Predictions of a model fitted to DFT for materials that may not exist

| Formula | Space group | Functional | Result |
|---|---|---|---|
| orthorhombic sodium tungstate (Na2WO4) | Fddd, no. 70 | ML-r²SCAN | ion-clamped dielectric constant (r²SCAN) 2.61 |
| monoclinic Cs3PTeSeS2 | P2_1/c, no. 14 | ML-r²SCAN | ion-clamped dielectric constant (r²SCAN) 3.57 |
| monoclinic Fe2SrO4 | C2, no. 5 | ML-r²SCAN | ion-clamped dielectric constant (r²SCAN) 4.15 |
| triclinic MnC4H8Cl2 | P-1, no. 2 | ML-r2SCAN+rVV10 and HSE06 | optical permittivity ε_opt 2.75 |
| triclinic CrCa19Te3N12 | P-1, no. 2 | ML-r²SCAN | ion-clamped dielectric constant (r²SCAN) 6.21 |
| monoclinic LaFe2AlB4O12 | C2, no. 5 | ML-r²SCAN | optical permittivity ε_opt 3.96 |
| triclinic V2TiCrCa4O12 | P-1, no. 2 | ML-HSE06, on the structure from r2SCAN+U | optical permittivity ε_opt 5.77 |
| orthorhombic KTO (KTaO3) | Pbcm, no. 57 | ML-PBE0 | optical permittivity ε_opt 3.58 |
| Hf7IrO16 | Pcc2 | ML-r²SCAN | optical permittivity ε_opt 5.26 |
| HgBe4Si5As10 | I-4 | ML-r2SCANh | optical permittivity ε_opt 10.3 |
| orthorhombic V2TiO7 | Pna2_1, no. 33 | ML-r2SCAN+U and HSE06 | optical permittivity ε_opt 4.32 |
| cubic Cr2GdO6N | Pa-3, no. 205 | ML-HSE06, on the structure from r2SCAN | optical permittivity ε_opt 3.62 |
| orthorhombic ordered SrTe0.8S0.2 | Pmn2_1, no. 31 | ML-r2SCAN and r2SCAN+rVV10 | optical permittivity ε_opt 5.17 |
| cubic Nb4Ga4Sr7BaS24 | P-43m, no. 215 | ML-PBE0 | optical permittivity ε_opt 5.74 |
| Ca6YScBi6Te9O9 | C2/m | ML-HSE | optical permittivity ε_opt 10.2 |
| ZnCd3Te4 | P-4m2 | ML-r2SCAN and r2SCAN+rVV10 | optical permittivity ε_opt 7.52 |
| orthorhombic Ta6Ba4O19 | Imma, no. 74 | ML-r²SCAN | ion-clamped dielectric constant (r²SCAN) 4.56 |
| UTeO6 | R-3 | ML-r²SCAN | optical permittivity ε_opt 4.87 |
| monoclinic Ga4GeO8 | C2/m, no. 12 | ML-r2SCANh | optical permittivity ε_opt 3.47 |
| rhombohedral NbAlPbCaO6 | R3, no. 146 | ML-HSE | optical permittivity ε_opt 4.78 |
| orthorhombic ScFrF4 | Cmcm, no. 63 | ML-r²SCAN | optical permittivity ε_opt 2.30 |
| orthorhombic magnesium iodide (MgI2) | Pnma, no. 62 | ML-r2SCAN and r2SCAN+rVV10 | optical permittivity ε_opt 4.03 |
| tetragonal Ga2Ba4Te2Se5 | P4/mbm, no. 127 | ML-r2SCAN and r2SCAN+rVV10 | optical permittivity ε_opt 6.18 |
| monoclinic silver molybdate (Ag2MoO4) | Cm, no. 8 | ML-HSE | optical permittivity ε_opt 4.35 |